# Predictions of a model fitted to DFT (not calculations)

crystal & functional & remark & predicted Tauc gap [eV] \\
\hline
amorphous Te-Ge-Se (38 at.% Ge and 8 at.% Se, balance Te) & ML-r²SCAN with HSE06's shift & a learned potential made the glass; this method failed a lab check & 0.48 \\
amorphous hafnium aluminum titanium oxide (Al/(Hf+Al+Ti) = 0.21, Ti/(Hf+Al+Ti) = 0.07) & ML-r²SCAN with HSE06's shift & a learned potential made the glass; this method failed a lab check & 4.44 \\
amorphous Se-Si-Al (35 at.% Si and 22 at.% Al, balance Se) & ML-r²SCAN with HSE06's shift & a learned potential made the glass; this method failed a lab check & 2.03 \\
amorphous Se-As-Sb (33 at.% As and 24 at.% Sb, balance Se) & ML-r²SCAN with HSE06's shift & a learned potential made the glass; this method failed a lab check & 1.09 \\
amorphous Se-Ga-La (30 at.% Ga and 29 at.% La, balance Se) & ML-r²SCAN with HSE06's shift & a learned potential made the glass; this method failed a lab check & 2.04 \\
amorphous SiBaON (21.6 at.% Si, 21.6 at.% Ba, 40.9 at.% O and 15.9 at.% N) & ML-r²SCAN with HSE06's shift & a learned potential made the glass; this method failed a lab check & 4.06 \\
amorphous SiGaON (19.1 at.% Si, 18.4 at.% Ga, 55.6 at.% O and 6.9 at.% N) & ML-r²SCAN with HSE06's shift & a learned potential made the glass; this method failed a lab check & 4.43 \\
85.7SiO2-6Ta2O5-3.8Al2O3-4.4SrO glass (mol%) & ML-r²SCAN with HSE06's shift & a learned potential made the glass; this method failed a lab check & 5.58 \\